Formula  Space group  Method  Atomisation energy per atom [eV per atom]
Zr₄WAgGe₅  #69  ML-r2SCAN meta-GGA  5.36